Calculated results with some random noise added

formula & space group & case & functional & remark & result \\
\hline
monoclinic hafnium oxide & - & (Sn(Hf) + La(Hf)) complex & approximate HSE06 & the host may rearrange around La_Hf(+2) & E_bind (La(Hf)[+2] + Sn(Hf)[0] ⇌ (La(Hf)–Sn(Hf))[+2], energy released on pairing) 0.53 eV \\
α-quartz SiO2 & P3221 & Ge on Si's site next to a vacancy of O & approximate HSE06 & - & E_bind (neutral pair from neutral constituents, energy released on pairing) 1.82 eV \\